Estimated by a model fitted to DFT

crystal & method & W_sep [J/m²] \\
\hline
P4/mmm CoPt(001) on Fm-3m CoSi2(111) & ML-r2SCAN+rVV10 & 4 \\